A fitted model's guesses for materials that may not exist

| crystal | method | remark | barrier height ΦBn [eV] |
|---|---|---|---|
| cubic ZnGa₂O₄(111) with a tetragonal Sn(100) overlayer | ML-r²SCAN+rVV10 with HSE06 band edges | this method failed a lab check | 0.87 |